These calculated values have been blurred a little, so none is exact.

Result for Li as an interstitial at the interface of Ge on Si(001) (0.84×10¹⁴ per cm²), approximate r2SCAN meta-GGA level, interfacial segregation energy (Ge bulk reference): -0.12 eV.
This section concerns an interstitial Br atom at the GaP-on-Si(001) interface (incorporated dose: 1.69x10^14 at/cm2), whose segregation energy from bulk GaP in approximate r2SCAN meta-GGA is -0.4 eV.
Approximate HSE06 hybrid DFT predicts the segregation energy from bulk GaAs for an interstitial F atom at the GaAs-on-Ge(001) interface (incorporated dose: 1.55x10^14 at/cm2) to be about -0.30 eV.
System: Al0.25Ga0.75As on GaAs(001) with Cu incorporated interstitially at the interface (incorporated dose: 1.56x10^14 at/cm2); functional: approximate r2SCAN meta-GGA; segregation energy from bulk GaAs: -0.05 eV.
The interfacial segregation energy (Si bulk reference) obtained with approximate r2SCAN meta-GGA for an interstitial Li atom at the Si0.75Ge0.25-on-Si(001) interface (incorporated dose: 0.84x10^14 at/cm2) (remark: the alloy is an ordered stand-in) is -0.1 eV.
Applied to C incorporated on As or P sites at the In0.5Al0.5As/InP(001) heterojunction interface (incorporated dose: 1.43x10^14 at/cm2), approximate r2SCAN meta-GGA gives the segregation energy from bulk InP as -0.26 eV.
For Bi in place of Ge at the interface of GaAs on Ge(001) (1.55×10¹⁴ per cm²), the interfacial segregation energy (Ge bulk reference) at the approximate HSE06 hybrid DFT level of theory is -0.04 eV.
Within the approximate HSE06 hybrid DFT approximation, the segregation energy from bulk Si0.75Ge0.25 for Se_Ge or Se_Si at the Si0.75Ge0.25/Si(001) interface (incorporated dose: 1.69x10^14 at/cm2) (remark: the alloy is an ordered stand-in) takes the value about 0.0 eV.
In this work, the interfacial segregation energy (Si bulk reference) for Cl as an interstitial at the interface of Ge on Si(110) (1.59×10¹⁴ per cm²) (remark: another sort of site lies lower) at the approximate HSE06 hybrid DFT level is about -0.05 eV.
For Cl_i at the Ge/Si(001) heterointerface (incorporated dose: 1.69x10^14 at/cm2) (remark: another sort of site lies lower), we find the approximate r2SCAN meta-GGA interfacial segregation energy (Si bulk reference) to be -0.06 eV.
For reference, the approximate r2SCAN meta-GGA segregation energy from bulk In0.5Ga0.5P for B in place of Ga or In at the interface of In0.5Ga0.5P on GaAs(001) (0.78×10¹⁴ per cm²) is 0.00 eV.
